{"formula": "MgSiN2", "sg": "Pna21, orthorhombic", "case": "300 K", "xc": "ML-r2SCAN", "tunnelling percent of conductivity": 0.6}
{"formula": "BaZnGe", "sg": "P63/mmc", "xc": "ML-HSE06", "predicted band gap with spin-orbit coupling [eV]": 0.00}
{"formula": "ScSm3S6", "sg": "P21/m, monoclinic", "xc": "ML-r2SCAN", "highest polar longitudinal frequency [cm-1]": 365}
{"formula": "K3La2AcS6", "sg": "C2/m, monoclinic", "xc": "ML-r2SCAN+rVV10", "hole density of states mass [m_e]": 4.3}